Machine-learning estimates, not calculations

LaCd(111)/Nb$_{2}$GaC(0001) junction by ML-estimated r²SCAN+rVV10 → work of separation 2.9 J/m²
Co$_{2}$MnGa(110)/CaIn$_{2}$P$_{2}$(10$\bar{1}$0) junction by ML-estimated r²SCAN+rVV10 (remark: this method failed a lab check: work of separation) → work of separation 1.6 J/m²
PdHg(101)/Y$_{2}$Si$_{2}$O$_{7}$(010) junction by ML-estimated r²SCAN+rVV10 (remark: this method failed a lab check: work of separation) → work of separation 0.8 J/m²
Pm-3m LaPb3(100) on P2/c ScNbO4(010) by ML-estimated r²SCAN+rVV10 (remark: this method failed a lab check: work of separation) → work of separation 1.2 J/m²
Nb$_{2}$B$_{3}$(010)/Na$_{2}$O(110) junction by ML-estimated r²SCAN+rVV10 (remark: this method failed a lab check: work of separation) → work of separation 1.9 J/m²
Cd(0001) on Ta-ended TaN(10−12) (tungsten carbide structure) by ML-estimated r²SCAN+rVV10 (remark: this method has passed no lab check, and failed one on pairs that react) → work of separation 2.7 J/m²
CuS$_{2}$(110)/rhombohedral CuAlO$_{2}$(01$\bar{1}$2) junction by ML-estimated r²SCAN+rVV10 (remark: this method failed a lab check: work of separation) → work of separation 0.8 J/m²
LaSb$_{5}$O$_{12}$(10$\bar{1}$4)/K$_{2}$Se$_{3}$(100) junction by ML-estimated r²SCAN+rVV10 → work of separation 0.9 J/m²
PtSi(100)/Ba$_{2}$Nb$_{5}$O$_{9}$(001) junction by ML-estimated r²SCAN+rVV10 → work of separation 1.6 J/m²
Ti$_{2}$InN(0001)/ZnRh$_{2}$O$_{4}$(111) junction by ML-estimated r²SCAN+rVV10 (remark: this method failed a lab check: work of separation) → work of separation 4 J/m²
SrSn(001)/Ru(10$\bar{1}$0) junction by ML-estimated r²SCAN+rVV10 → work of separation 2.4 J/m²
Pm-3m TmTl(111) on Fm-3m LiBr(100) by ML-estimated r²SCAN+rVV10 (remark: this method failed a lab check: work of separation) → work of separation 0.6 J/m²